# Values estimated by a neural network for possibly hypothetical materials

## Ba3Sb4 (Fdd2)
ML-DFT (r2SCAN) results
mean lattice thermal conductivity with one isotope of each element at 300 K by the Boltzmann equation in r2SCAN: 0.9 W/(m K)

## CaRuO4 (Pbcn), at 300 K
ML-r2SCAN+rVV10 results
isotopically pure lattice thermal conductivity: 2.5 W/(m K)

## Ba2NiN2 (No. 139), for T = 300 K
ML-DFT (r2SCAN) results
isotopically pure lattice thermal conductivity: 4 W/(m K)

## Mg3TaNbO8 (No. 186), for T = 300 K
ML-DFT (r2SCAN) results
isotopically pure lattice thermal conductivity: 7 W/(m K)

## Cr5O12 (No. 230), for T = 300 K
ML-r2SCAN+U results
isotopically pure lattice thermal conductivity: 3.0 W/(m K)

## ZnBeSe2 (No. 122), temperature: 300
ML-r2SCAN+rVV10 results
mean lattice thermal conductivity with one isotope of each element at 300 K by the Boltzmann equation in r2SCAN: 20 W/(m K)

## Nb2WO8 (No. 59), for T = 300 K
ML-r2SCAN+U results
isotopically pure lattice thermal conductivity: 7 W/(m K)

## ordered Sr3Po2Br1.75Cl0.25 (No. 2), for T = 300 K
ML-r2SCAN+rVV10 results
isotopically pure lattice thermal conductivity: 1.0 W/(m K)